formula, space group, functional, estimated E_gap [eV]
SbAsTe2S, "R3m, rhombohedral", ML-DFT-r2SCAN, 0.6
Cu3AlO3, R3m, ML-DFT-r2SCAN, 0.1
LiSc3Te4, I4/mmm, ML-DFT-PBEsol, 0.0
MgSi3Ni2Pt2, "I41/amd, tetragonal", ML-DFT-r2SCAN, 0.0